Neural-network predictions for known or invented materials.

According to ML-r²SCAN with HSE06's shift, amorphous Si25Al10Sb10S55 (remark: a learned potential made the glass; this method failed a lab check) has an estimated Tauc gap of 1.94 eV. At the ML model of a dielectric-dependent hybrid+SOC level, a KTaO3/Y0.5La0.5LuO3 heterostructure, (001) orientation, at the in-plane lattice constant of BaSn0.25Ti0.75O3 (remark: this method failed a lab check) shows a hole barrier from the first layer into the second of -0.46 eV. At the ML-r²SCAN level, Sn5Cu14Zn14Pu7Ge18 (P-6m2) shows a formation energy of -0.24 eV per atom. At the ML-HSE06 level, K2C2O4·As2O (C2/c) shows an estimated band gap of 4.31 eV. At the ML-r²SCAN+rVV10 level, In0.68Ga0.13Zn0.12Si0.07O1.475 glass (remark: a learned potential made the glass) shows a formation energy of -1.89 eV/atom. At the ML-r²SCAN, from the Fermi surface level, Ag3In9Sc2La3Li2 (P-42m) shows a mean plasma frequency of 2.90 eV. At the ML-r²SCAN+rVV10 level, W(110) deposited on B-terminated Ta2B(001) (remark: this method failed a lab check) shows a work of separation of 5.73 J/m². At the ML-r²SCAN level, TiNi2S4(001) (Imma) shows a surface energy of 0.55 J/m².